According to ML-r2SCAN with HSE06 band edges, O incorporated on the N sublattice in Y$_{5}$ScN$_{6}$ in No. 12 (remark: further charges may be stable) has a (+/0) CTL above the VBM of 1.09 eV.

At the ML-r2SCAN+rVV10 with HSE06 band edges level, the rhombohedral copper aluminum oxide (01$\bar{1}$2)/cubic strontium titanate (110) heterointerface, fit 2 shows a VBO (film − the substrate) of 2.00 eV.

According to ML-DFT (r2SCAN), Zr$_{2}$Ni$_{2}$As$_{3}$P (10$\bar{1}$4) in No. 160 has a WF of 4.53 eV.

According to ML-hybrid DFT (HSE06), Ca$_{3}$ZnMnO$_{6}$ in No. 15 has a predicted bandgap energy of 4.22 eV.

At the ML-r2SCAN+rVV10 level, amorphous Zr-N-H (29 at.% N and 14 at.% H, balance Zr, density 2.495 g/cm³) (remark: a learned potential made the glass) shows a formation energy relative to the pure elements of -1.05 eV per atom.

According to ML-DFT (r2SCAN), CeTi$_{7}$Cu$_{7}$B$_{21}$C$_{2}$ in No. 166 has a modulus of elasticity in shear of 166 GPa.

According to ML-DFT (r2SCAN), Ag3LiWO5 in P-1 has an electron band mass of 1.00 mₑ.

At the ML-r2SCAN with hybrid band edges level, silicon covered by a-Si$_{0.6}$Al$_{0.4}$O$_{0.72}$N$_{0.72}$ (remark: a learned potential made the glass; this method failed a lab check) shows an electron injection barrier of 1.77 eV.

At the ML-r2SCAN+rVV10 level, amorphous zirconium silicon lanthanum aluminum oxide (Zr$_{0.4}$Si$_{0.3}$La$_{0.17}$Al$_{0.13}$O$_{1.85}$) (remark: a learned potential made the glass) shows a volumetric mass density of 4.48 g/cm3.

According to ML-r2SCAN+rVV10 with HSE06 band edges, the tetragonal bismuth oxychloride (001)/monoclinic arsenic telluride (001) heterointerface has a VBO (film − the substrate) of -3.30 eV.

According to ML-r2SCAN+D3, amorphous Sb-Te-S-Ga (26 at.% Te, 23 at.% S and 5 at.% Ga, balance Sb) (remark: a learned potential made the glass) has an energy of formation (E$_{form}$) of -0.11 eV per atom.

At the ML-hybrid DFT (HSE06) level, NaNpTcH$_{2}$Cl$_{11}$ in No. 19 shows a predicted bandgap energy of 2.08 eV.